Values estimated by a neural network for materials that may not exist

At the ML-r2SCAN level, the silver iron oxide AgFe3O4 (Pbca) shows a hole mass of 9.4 m_e.
At the ML-r2SCAN+rVV10 level, N14H18Cl4 (P21/c) shows a hole mass of 7.4 m_e.
According to ML-r2SCAN+rVV10, YGa3Ag3TeAt13 (Pmmn) has a hole mass of 0.95 m_e.
At the ML-r2SCAN+rVV10 level, EuAl2Se4 (Cccm) shows a hole mass of 26.1 m_e.
At the ML-r2SCAN+U level, the zinc chromium fluoride ZnCr2F8 (I-42m) shows a hole mass of 12.7 m_e.
At the ML-r2SCAN level, ordered Cs0.8Na0.2F (I4/m) shows a hole mass of 3.7 m_e.
At the ML-r2SCAN level, the barium platinum titanium oxide Ba4PtTi3O12 (P3m1) shows a hole mass of 4.4 m_e.
At the ML-r2SCAN+rVV10 level, LiCdSBr (P3m1) shows a hole mass of 1.52 m_e.
According to ML-r2SCAN, TeO3 (Cmcm) has a hole mass of 2.66 m_e.
According to ML-r2SCAN, ThAsH (P-6m2) has a hole mass of 0.40 m_e.
According to ML-r2SCAN, the lithium calcium niobium oxide Li2CaNb2O7 (I4/mmm) has a hole mass of 2.65 m_e.
At the ML-r2SCAN level, orthorhombic perovskite calcium tantalum oxynitride shows a hole mass of 0.76 m_e.
At the ML-r2SCAN+rVV10 level, the cesium sodium titanium sulfide CsNaTiS3 (C2/c) shows a hole mass of 1.14 m_e.
According to ML-r2SCAN, PbCuAs2O7 (P2_1/c) has a hole mass of 12.9 m_e.
At the ML-r2SCAN+rVV10 level, C17H20Sc2 (P21) shows a hole mass of 7.7 m_e.
At the ML-r2SCAN+rVV10 level, Rb2Sb4Se7 (P-1) shows a hole mass of 1.72 m_e.
According to ML-r2SCAN, Cs3KEuHf3Si2O13 (P2_1) has a hole mass of 48 m_e.
At the ML-r2SCAN+rVV10 level, CuAl2Se3I (Cm) shows a hole mass of 1.03 m_e.
At the ML-r2SCAN+U level, LiCoVO4 (C2/c) shows a hole mass of 4.3 m_e.
According to ML-r2SCAN, the strontium chromium nitride Sr2CrN3 (P1) has a hole mass of 4.5 m_e.
At the ML-r2SCAN level, Cd3(CO3)2(OH)2 (P21/c) shows a hole mass of 3.8 m_e.
At the ML-r2SCAN level, the strontium aluminum phosphide Sr3AlP3 (Cmce) shows a hole mass of 1.31 m_e.
At the ML-r2SCAN+rVV10 level, C10H10Cl6N2O2U (P-1) shows a hole mass of 10.9 m_e.
At the ML-r2SCAN+rVV10 level, BiGaO2(CO3) (P2_12_12_1) shows a hole mass of 4.1 m_e.